Estimates, from a fitted model

Columns: ML-estimated Youngs modulus [GPa]; ML-estimated average atomic volume [Å³]; ML-estimated ΔH_f [eV per atom]; ML-estimated compression modulus [GPa]
Be2Sn | 146 15.27 0.09 80
Er2Ge2Te7 | 42.1 31.0 -0.75 31.8
Ta2PbC | 179 16.11 -0.35 175
Ta2W | 229 17.28 -0.06 232
Zr2V2Si3N | 295 14.06 -1.0 176
LiB6H12N2 [P21/c] | 22.0 8.62 -0.30 16.0
Ga4SnPb4S12 | 47.3 24.2 -0.69 35.2
P4Cl2O5 | 18.8 19.50 -1.4 10.1
Pr3CoC2 | 82 20.6 -0.37 82
Br0.77Re0.23 | 17.7 29.9 -0.49 11.7
Nb6AlSiC4 | 318 13.07 -0.64 211
Pr2Si0.16Zr1.84O7 | 216 13.69 -3.8 169
TaAl3O7 [Fm-3m] | 283 10.03 -3.3 192
HfMgWC3 | 332 11.42 -0.40 223
Al1.01Co0.495Ni0.4752Pd0.0198 [Pm-3m] | 212 12.00 -0.61 166
Sr5Te9 | 49.3 34.8 -1.4 35.5